Estimated by a model fitted to DFT

ML-predicted HSE06 run on HfO2 [Pca21], Na_Hf substitutional defect in the first coordination shell of one Sc atom in place of a host Hf atom finished: binding energy at E_F = the host's own trapped hole's level = 0.24 eV
ML-estimated HSE06 run on diamond cubic Si [Fd-3m], Ge on Si's site next to interstitial Mn finished: neutral binding energy = 0.02 eV